# Surrogate-model predictions for real and hypothetical materials (not calculations)

Ni with In in solid solution (600 K) | ML-DFT (r2SCAN) | free energy of grain boundary segregation: -0.7 eV
N solute in hcp Co at 550 K | ML-DFT (r2SCAN) | free energy of grain boundary segregation: -0.5 eV
As in Mo at 550 K | ML-DFT (r2SCAN) | free energy of grain boundary segregation: -1.2 eV
Cu with Ge in solid solution (450 K) | ML-DFT (r2SCAN) | free energy of grain boundary segregation: -0.4 eV
C in Ni at 450 K | ML-DFT (r2SCAN) | free energy of grain boundary segregation: -0.8 eV
Pt with F in solid solution (400 K) | ML-DFT (r2SCAN) | free energy of grain boundary segregation: -0.7 eV
Pt with W in solid solution (550 K) | ML-DFT (r2SCAN) | free energy of grain boundary segregation: 0.0 eV
Al with Zr in solid solution (700 K) | ML-DFT (r2SCAN) | free energy of grain boundary segregation: -0.4 eV